Rough figures, taken from calculations and perturbed at random

| crystal | symmetry | case | method | result |
|---|---|---|---|---|
| polar orthorhombic HfO2 | - | Mg-on-Hf substitution and the C_O substitutional defect side by side | approximate HSE06 | +1/-1 level relative to the VBM 3.92 eV |
| wurtzite GaN | P63mc | S at a N site paired with the N vacancy | approximate HSE06 | pair binding energy at total charge +1 0.54 eV |